Provenance: each value below was estimated by a machine-learned model emulating the named method, and none was calculated or measured. Some random noise has been added.

In the ML-r2SCAN description of Os(0001) deposited over P at a dose of 7.9e14 cm^-2 on Nb2O5(111) (B-type pentoxide structure) (remark: not checked against measurements), the work of separation is about 0.1 J/m2.
According to ML-HSE06, the binding energy (drop in energy from two distant neutral defects to one neutral pair) for the vanadium interstitial next to a single Re atom replacing Al in Al2O3 (C2/m) equals 2.75 eV.
The ML-HSE06 defect-pair binding energy for bulk 2H-MoS2 with one F atom in place of a host S atom sitting right next to one Hf atom in an interstitial position (remark: all defects neutral) is 1.3 eV.
The interfacial work of separation (both surfaces relaxed, impurity retained by the one that binds it more strongly) obtained with ML-r2SCAN+rVV10 for a layer of Rh(111) on a substrate of SiO2(101) (α-cristobalite structure) with a sheet density of 7.3e14 Mg atoms per cm² sandwiched between them (remark: this method failed a lab check: a work of adhesion's change between two substrates) is about 1.3 J/m2.
In this work, the solute segregation energy (energy with the dopant at its preferred interface site less that with it in the semiconductor) for interstitial Ru at the Ge(111) face beneath a layer of NbB (relaxed from COD 1511254) (remark: an idealized interface) at the ML-r2SCAN level is -2.6 eV.
Estimated work of separation (relaxed separated slabs minus the joined interface, per unit area, with the impurity on its preferred side) for K-ended KMgF3(001) (cubic perovskite structure) coated with NiAl(110), with 5.3e14 atoms/cm² of C at the boundary (remark: not checked against measurements) (ML-r2SCAN): 0.4 J/m².
The value we adopt for the ML-r2SCAN dopant segregation energy (positive if the dopant prefers the semiconductor interior to every interface site) of a single Sc interstitial at the boundary between Ge(111) and a film of TaSi2 (CrSi2 type) (remark: an idealized interface) is -2.0 eV.
For reference, the ML-r2SCAN interface segregation energy (lowest-energy interface site minus semiconductor bulk site) for the N_Si substitutional defect at the interface that Si(001) forms with TiAl3 (remark: an idealized interface) is about -2.5 eV.
If you need the complex binding energy (sum of the two neutral formation energies minus that of the neutral pair) for the first-neighbour pair formed by a single Sb atom replacing Mo and Au occupying one Mo site in monolayer MoSe2, ML-HSE06 gives 1.4 eV.
